Estimates, from a fitted model

For each compound: ML-estimated enthalpy of formation [eV/atom]; ML-estimated linear thermal expansion coefficient [ppm/°C]; ML-estimated Debye temperature Θ_D [K]
Ba<sub>8</sub>As<sub>4</sub>WO<sub>5</sub>, -2.1 15.0 210
Y5C3, -0.51 8.4 310
Rb<sub>6</sub>Eu<sub>2</sub>Mn<sub>9</sub>Ir<sub>2</sub>S<sub>19</sub>, -1.2 16.9 220
CoSb<sub>2.8616</sub>Bi<sub>0.0584</sub> (Im-3), -0.16 10.1 300
FeAg2SiS4, -0.56 7.3 250
BaH<sub>4</sub>F<sub>2</sub>O<sub>2</sub>, -2.1 24.5 310
aluminum cobalt oxide Al<sub>2</sub>Co<sub>3</sub>O<sub>6</sub>, -2.3 9.4 620
magnesium antimonide MgSb, -0.37 13.6 250
beryllium chromium gallium selenide Be<sub>3</sub>CrGaSe<sub>6</sub>, -0.8 9.9 320
HoIO, -3.0 17.5 200
NaAlSb2F10, -2.9 22.4 270
Zn16S7, -0.49 18.4 290
samarium niobium oxide SmNb<sub>3</sub>O<sub>9</sub>, -3.1 7.6 470
N<sub>6</sub>F (Pnma), 0.35 37.7 210
iron cobalt sulfide Fe<sub>0.8</sub>Co<sub>0.2</sub>S<sub>1.33</sub>, -0.57 14.4 380
TmTi intermetallic, -0.04 9.6 230
Ca<sub>2</sub>Cu(VO<sub>4</sub>)<sub>2</sub>, -2.6 9.1 420
RuN2, 0.26 4.8 710
Y<sub>3</sub>MgNiBr<sub>3</sub>O<sub>5</sub>, -2.9 13.3 310
BIr, -0.23 6.9 310
Te<sub>4</sub>Se<sub>11</sub>, -0.01 28.0 160
gadolinium oxide GdO<sub>2</sub>, -3.3 10.8 400
Ir<sub>3</sub>Mn intermetallic, -0.19 8.5 380
titanium iridium oxide Ti<sub>2</sub>Ir<sub>2</sub>O<sub>7</sub>, -2.1 5.2 490
LiTaO<sub>2</sub>F<sub>2</sub>, -3.2 13.4 400
lead chloride PbCl, -0.9 29.8 120
TbSBr (Pnma), -2.3 16.1 200
Ge<sub>3</sub>Pt, -0.24 12.4 290
samarium nickel germanide SmNiGe, -0.79 12.7 280
Ba2Na2FeP3, -0.8 17.8 260
strontium oxide Sr<sub>3</sub>O, -1.4 29.8 160
cobalt rhodium oxide Co<sub>1.06</sub>Rh<sub>1.94</sub>O<sub>4</sub>, -1.1 7.2 420